Machine-learning estimates, not calculations

Crystal & Theory & Remark & Ideal work of separation [J m⁻²] \\
\hline
hexagonal Tl (0001) covered by cubic VTc (100) & surrogate r2SCAN+rVV10 & - & 2.43 \\
tetragonal SrO$_{2}$ (001) covered by cubic ScNi$_{2}$ (110) & surrogate r2SCAN+rVV10 & this method failed a lab check: work of separation & 4.89 \\
rhombohedral InF$_{3}$ (01$\bar{1}$2) covered by hexagonal InGaO$_{3}$ (0001) & surrogate r2SCAN+rVV10 & - & 1.41 \\
P4/mmm MnIr(112) on F-43m BP(110) & surrogate r2SCAN+rVV10 & this method failed a lab check: work of separation & 2.91 \\
Pnma PtSi(011) on Cmc21 Cs2Se3(110) & surrogate r2SCAN+rVV10 & this method failed a lab check: work of separation & 0.83 \\
I4/mmm TiAl3(001) on Fm-3m Ca(111) & surrogate r2SCAN+rVV10 & - & 1.89 \\
orthorhombic Rh$_{2}$S$_{3}$ (001) covered by tetragonal GeO$_{2}$ (100) & surrogate r2SCAN+rVV10 & - & 0.56 \\
orthorhombic ScAlN$_{2}$ (010) [wurtzite (10-10)] covered by cubic LuS (100) & surrogate r2SCAN+rVV10 & this method failed a lab check: work of separation & 1.34 \\
cubic YbIn (110) covered by hexagonal Hf$_{2}$S (0001) & surrogate r2SCAN+rVV10 & - & 2.71 \\
cubic InP (111)A covered by cubic Fe (110) & surrogate r2SCAN+rVV10 & this method failed a lab check: work of separation & 2.67 \\
interface between Na (110) and MoO$_{2}$ (010) (tugarinovite structure) & surrogate r2SCAN+rVV10 & this method has passed no lab check, and failed one on pairs that react & 1.6 \\
hexagonal YInO$_{3}$ (10$\bar{1}$0) covered by cubic NdSb (100) & surrogate r2SCAN+rVV10 & this method failed a lab check: work of separation & 1.45 \\